Properties predicted by machine learning for known or invented materials (not first-principles results).

Calculations on Hf2MnFe7Ge6 (space group P42/m) with ML-HSE06 yield a predicted band gap with spin-orbit coupling of 0.04 eV. Calculations on La2Mg10Ir3Pd6Ru2 (space group #5) with ML-r2SCAN yield a predicted band gap with spin-orbit coupling of 0.00 eV. Calculations on the thallium palladium iodide Tl2PdI4 (space group #139) with ML-HSE06 yield a predicted band gap with spin-orbit coupling of 1.09 eV. With ML-r2SCAN, we obtain for the niobium strontium telluride Nb12Sr3Te (space group #47) a predicted band gap with spin-orbit coupling of 0.00 eV. Calculations on the calcium aluminum selenide CaAl2Se4 (space group #66) with ML-HSE06 yield a predicted band gap with spin-orbit coupling of 3.77 eV. With ML-HSE06, we obtain for K2CeSb2O6 (space group #164) a predicted band gap with spin-orbit coupling of 2.86 eV. Calculations on the Sr-Cu compound Sr2Cu3 (space group #63) with ML-r2SCAN yield a predicted band gap with spin-orbit coupling of 0.01 eV. Calculations on the Ta-Co compound Ta8Co (space group #139) with ML-r2SCAN yield a predicted band gap with spin-orbit coupling of 0.00 eV. With ML-HSE06, we obtain for Rb2Zn3SiP4 (space group #21) a predicted band gap with spin-orbit coupling of 1.23 eV. With ML-r2SCAN, we obtain for the Au-In-Tl compound Au7In2Tl2 (space group #12) a predicted band gap with spin-orbit coupling of 0.00 eV. Calculations on Al3InGeS2 (space group R-3m) with ML-r2SCAN yield a predicted band gap with spin-orbit coupling of 0.33 eV. With ML-HSE06, we obtain for YLu(AlO3)2 (space group #148) a predicted band gap with spin-orbit coupling of 6.69 eV. Calculations on Cs12Hg12GaSb11Se36 (space group #8) with ML-HSEsol yield a predicted band gap with spin-orbit coupling of 1.81 eV. With ML-r2SCAN, we obtain for Sr2Rh2Ir (space group Immm) a predicted band gap with spin-orbit coupling of 0.00 eV. With ML-r2SCANh, we obtain for Zr8Si(CN2)15N2 (space group #1) a predicted band gap with spin-orbit coupling of 3.21 eV. Calculations on the Co-Ni-Rh compound CoNi5Rh4 (space group #12) with ML-r2SCAN yield a predicted band gap with spin-orbit coupling of 0.00 eV. With ML-HSE06, we obtain for LaAlB2Se6 (space group P1) a predicted band gap with spin-orbit coupling of 2.70 eV. Calculations on the Cu-Ga compound CuGa (space group #74) with ML-r2SCAN yield a predicted band gap with spin-orbit coupling of 0.00 eV. With ML-r2SCAN, we obtain for TiAg12Au6 (space group R-3) a predicted band gap with spin-orbit coupling of 0.00 eV. With ML-HSE06, we obtain for the lead tin sulfide Pb5SnS6 (space group #12) a predicted band gap with spin-orbit coupling of 0.13 eV. Calculations on the tantalum scandium carbide Ta2ScC2 (space group #12) with ML-r2SCAN yield a predicted band gap with spin-orbit coupling of 0.00 eV. With ML-r2SCAN, we obtain for the Ti-Hf-Ni compound Ti2HfNi5 (space group #139) a predicted band gap with spin-orbit coupling of 0.00 eV. Calculations on Ca2SnTe3 (space group P-3m1) with ML-HSE06 yield a predicted band gap with spin-orbit coupling of 1.47 eV. With ML-r2SCAN+U, we obtain for Mn3SbO8 (space group #186) a predicted band gap with spin-orbit coupling of 0.41 eV. Calculations on Si3H8NO6PZn (space group #14) with ML-HSE06 yield a predicted band gap with spin-orbit coupling of 6.76 eV. Calculations on LiSbS2 (space group C2/c) with ML-HSE06+D3 yield a predicted band gap with spin-orbit coupling of 0.93 eV. Calculations on Rb2Pb(PoO3)2 (space group #166) with ML-HSE06 yield a predicted band gap with spin-orbit coupling of 2.79 eV. Calculations on La3O4Cl (space group #63) with ML-HSE06 yield a predicted band gap with spin-orbit coupling of 5.28 eV. With ML-HSE06, we obtain for the lanthanum technetium oxide La2Tc2O7 (space group #12) a predicted band gap with spin-orbit coupling of 2.26 eV. With ML-r2SCAN, we obtain for TlGaFe2Ir2 (space group P3) a predicted band gap with spin-orbit coupling of 0.00 eV. With ML-r2SCAN, we obtain for the Sr-Mn-Ag compound Sr4Mn3Ag (space group #25) a predicted band gap with spin-orbit coupling of 0.00 eV. Calculations on the Fe-Rh-Ni compound FeRh5Ni6 (space group #71) with ML-r2SCAN yield a predicted band gap with spin-orbit coupling of 0.00 eV.